Estimated by a model fitted to DFT

| formula | theory | remark | result |
|---|---|---|---|
| Bi(0001) on a NbB(010) substrate | ML-r²SCAN+rVV10 | this method has passed no lab check, and failed one on pairs that react | interface separation energy 1.7 J/m2 |
| Na(110) on a LaGaO3(100) substrate | ML-r²SCAN+rVV10 | this method failed a lab check: a work of adhesion's change between two substrates | interface separation energy 0.9 J/m2 |
| hexagonal Zn(0001) on top of cubic InSb(100) | ML-r²SCAN+rVV10 | this method failed a lab check: work of separation | work of separation per unit area 0.8 J/m2 |
| MoSi2-type TaNi2(001) on top of cubic ErSb(100) | ML-r²SCAN+rVV10 | - | work of separation per unit area 2.8 J/m2 |
| orthorhombic VB(010) on top of cubic InP(100) | ML-r²SCAN+rVV10 | this method failed a lab check: work of separation | work of separation per unit area 3.6 J/m2 |
| I4/mmm Pt2Si(101) on Fm-3m Rb2PtCl6(111) | ML-r²SCAN+rVV10 | this method failed a lab check: work of separation | work of separation per unit area 0.7 J/m2 |
| Sr(001) on an Al-ended AlB2(0001) substrate | ML-r²SCAN+rVV10 | this method has passed no lab check, and failed one on pairs that react | interface separation energy 1.4 J/m2 |
| orthorhombic PtSi(101) on top of orthorhombic MoP2(010) | ML-r²SCAN+rVV10 | - | work of separation per unit area 1.7 J/m2 |
| Sc(0001) on YTaO4(−111) (M′-fergusonite structure) | ML-r²SCAN+rVV10 | this method failed a lab check: a work of adhesion's change between two substrates | interface separation energy 2.2 J/m2 |
| chalcopyrite CuInTe2(110) on top of cubic BaZrO3(110) | ML-r²SCAN+rVV10 | - | work of separation per unit area 1 J/m2 |
| cubic LaRh2(110) on top of monoclinic Sr2B2O5(101) | ML-r²SCAN+rVV10 | this method failed a lab check: work of separation | work of separation per unit area 1.3 J/m2 |
| hexagonal PdTe(0001) on top of orthorhombic Cu2GeTe3(101) | ML-r²SCAN+rVV10 | - | work of separation per unit area 1.4 J/m2 |